These calculated values have been blurred a little, so none is exact

approximate HSE06 gives N on interstitial sites carrying total charge +3 in ZrO2 (tetragonal) (remark: The lowest form's or the saddle's largest moves, in the smaller cell and then in HSE06, add up to over 0.8 Å, so HSE06's value is less sure) a diffusion barrier (in all three dimensions) of 1.75 eV.
approximate HSE06 gives the nearest-neighbour pair of an extra H atom between lattice sites and a vacancy on the O sublattice in β-Ga2O3 (remark: the atom fills the vacancy; at or just beyond a band edge in HSE06) a position of the +1/-1 level above the VBM of 4.18 eV.